Machine-learning estimates, not calculations

monoclinic ZrO2 (space group P21/c), lithium at a zirconium site paired with phosphorus in place of one oxygen atom by surrogate HSE06 → fixed-charge binding energy (q = 0) 3.74 eV
monoclinic HfO2, complex of Te substituting for O and a N atom at an interstitial site by surrogate HSE06 → binding energy for all-neutral constituents 0.65 eV